Surrogate-model predictions for possibly hypothetical materials

Calculations on a (10-12)-oriented surface of ordered Zr<sub>0.25</sub>Hf<sub>0.75</sub>N (P6<sub>3</sub>/mmc, No. 194) with ML-r2SCAN yield a work function Φ of 3.2 eV.

Calculations on a (211)-oriented surface of antiperovskite La<sub>3</sub>SnC with ML-r2SCAN+rVV10 yield a work function Φ of 2.5 eV.